Surrogate-model predictions

At the surrogate r2SCAN level, diffusing In interstitials in charge state +1 in bulk 2H-WS2 shows an activation energy for migration of 1.47 eV.
According to surrogate r2SCAN, the Cu_Si–V_Si complex, q = +1 in SiC (space group P63mc) (4H) has a long-range migration barrier of 4.17 eV.
According to ML-predicted r2SCAN, Au interstitial carrying total charge +1 in BeO (wurtzite) has a hopping barrier for long-range diffusion of 0.77 eV.
According to estimated r2SCAN, Au in interstitial configuration carrying total charge -1 in bulk 2H-WSe2 has an activation energy for migration of 1.26 eV.